compound	symmetry	theory	remark	result
P-6m2 TaN(10-10) on Pm-3m BaSnO3(100), fit 3	-	ML-r2SCAN+rVV10	this method failed a lab check	interfacial work of separation 1.8 J m⁻²
Ca26PbF54	Fm-3m	ML-DFT (r2SCAN)	-	estimated bandgap 6.6 eV
indium germanium zinc oxide glass (In0.58Ge0.26Zn0.16O1.55)	-	ML-r2SCAN+rVV10	a learned potential made the glass	Young's modulus of elasticity 97 GPa
monolayer ZrSe3 on PdTe2	-	ML-r2SCAN+rVV10	-	unrelaxed W_sep 0.3 J m⁻²